Machine-learning estimates, not calculations

Calculations on a tetragonal Ba3SiO5(110)/hexagonal YCuO2(10-10) stack with ML-r2SCAN+rVV10 yield a work of separation of 0.99 J/m^2.
Calculations on Pt(111) on ZrN(110) (rock salt structure) with ML-r2SCAN+rVV10 (remark: this method has passed no lab check, and failed one on pairs that react) yield a work of separation of 3.96 J/m^2.
With ML-r2SCAN+rVV10, we obtain for a cubic TiW(110) [bcc (110)]/cubic LuMg(100) stack a work of separation of 3.02 J/m^2.
With ML-r2SCAN+rVV10, we obtain for a cubic MgAu(110)/orthorhombic PtO2(110) stack (remark: this method failed a lab check: work of separation) a work of separation of 3.2 J/m^2.